Pm-3m SrHg(110) on Amm2 BaTiO3(010) by ML-r2SCAN+rVV10 (remark: this method failed a lab check) -> work of separation (WoS) 1.57 J/m²
matlockite-type PbBrF (001)/hexagonal BeO (11-20) junction by ML-r2SCAN+rVV10 (remark: this method failed a lab check) -> work of separation (WoS) 0.27 J/m²
ferroelectric orthorhombic HfO2 (100)/rhombohedral B (10-11) junction by ML-r2SCAN+rVV10 (remark: this method failed a lab check) -> work of separation (WoS) 2.86 J/m²
cubic SrO (100)/rhombohedral Ga2O3 (0001) junction by ML-r2SCAN+rVV10 (remark: this method failed a lab check) -> work of separation (WoS) 1.58 J/m²
α-Co2Si (100)/tetragonal MgF2 (100) junction by ML-r2SCAN+rVV10 (remark: this method failed a lab check) -> work of separation (WoS) 0.72 J/m²
monoclinic Ni3Sn4 (100)/tetragonal Hg2GeSe4 (001) junction by ML-r2SCAN+rVV10 (remark: this method failed a lab check) -> work of separation (WoS) 1.53 J/m²
bct In (110)/orthorhombic SrN6 (001) junction by ML-r2SCAN+rVV10 (remark: this method failed a lab check) -> work of separation (WoS) 0.33 J/m²
cubic LaB6 (111)/orthorhombic Pd3B (001) junction by ML-r2SCAN+rVV10 (remark: this method failed a lab check) -> work of separation (WoS) 2.54 J/m²
pyrite CuS2 (110)/hexagonal BN (0001) junction by ML-r2SCAN+rVV10 (remark: this method failed a lab check) -> work of separation (WoS) 0.31 J/m²
B2 HoHg (110)/tetragonal CdZnTe2 (100) [zincblende (110)] junction, lattice match 2 by ML-r2SCAN+rVV10 (remark: this method failed a lab check) -> work of separation (WoS) 1.26 J/m²
orthorhombic Pd3Te2 (010)/t-HfO2 (100) junction, lattice match 3 by ML-r2SCAN+rVV10 (remark: this method failed a lab check) -> work of separation (WoS) 0.99 J/m²
trigonal Sb2Te (0001)/orthorhombic GeSe (100) junction, lattice match 3 by ML-r2SCAN+rVV10 (remark: this method failed a lab check) -> work of separation (WoS) 0.36 J/m²